A fitted model's guesses (not calculations).

| Compound | Space group | System | Theory | Remark | Result |
|---|---|---|---|---|---|
| LiCa3CoBiH7 | P21/c, #14 | - | ML-DFT (r2SCAN) | - | formation energy -0.57 eV/atom |
| Fr2CdGeS4 | Pmn21, #31 | - | ML-hybrid DFT (HSE06) | - | estimated band gap 3.20 eV |
| antiperovskite Sr3BiN (110) with a fluorite CaF2 (111) overlayer | - | - | ML-r2SCAN+rVV10 | this method failed a lab check | work of separation 0.38 J/m² |
| CsVCrS6 | C2/c | - | ML-r2SCAN+rVV10 and PBEsol+U | - | electronic permittivity 10.5 |
| Pd2Cu | Pnnm, #58 | - | ML-DFT (r2SCAN) | - | resistivity at 300 K 6.2 μΩ cm |
| Fm-3m NaI(100) on R-3c GaBO3(10-11) | - | - | ML-r2SCAN+rVV10 with HSE06 band edges | - | valence offset (film less substrate) 2.59 eV |
| a-SiO2/a-HfO2 (oxide layer: 50% Lu + 50% Tm) | - | - | ML-DFT (r2SCAN) | a learned potential made the glass; this method failed a lab check; the HfO2 is largely crystalline | threshold shift -0.239 V |
| 1L MoSe2 contacted by W (110) | - | - | ML-r2SCAN+rVV10 with HSE06 band edges | this method failed a lab check | electron barrier 0.80 eV |
| Sr3In6Cu9Os3Au4 | P4/mmm | (001) surface | ML-DFT (r2SCAN) | - | work function 2.82 eV |
| amorphous silicon-tellurium-sulfur (38 at.% Si, 21 at.% Te and 41 at.% S) | - | - | ML-r2SCAN+D3 | a learned potential made the glass | formation energy -0.37 eV/atom |
| SrHfSiO5 | C2 | - | ML-hybrid DFT (HSE06) | - | electronic permittivity 3.21 |
| amorphous La-Si-Al-O (cation ratio La:Si:Al = 38:33:29) | - | - | ML-DFT (r2SCAN) | a learned potential made the glass | estimated gap with tail states 4.40 eV |
| P42/mnm RuO2(101) on Fm-3m GeTe(111) | - | - | ML-r2SCAN+rVV10 with HSE06 band edges | this method failed a lab check | electron barrier 0.42 eV |
| LuPt on amorphous SiO2 | - | - | ML-DFT (r2SCAN) | a learned potential made the glass; this method failed a lab check | effective work function 3.51 eV |
| HfPt3 on ZnSe(001) | - | - | ML-DFT (r2SCAN) | - | interface energy 1.34 J/m² |
| bilayer CdBr(OF) | - | - | ML-r2SCAN+rVV10 | this method failed a lab check | work of separation 0.296 J/m² |